Estimated by a model fitted to DFT

Task: estimate the surrogate r²SCAN+rVV10 result for the Cu₃Ge(001) (Pmmn)/NbN(101̄1) (P6̄m2) interface.
Answer: ideal work of separation (W_sep) 3.01 J m⁻²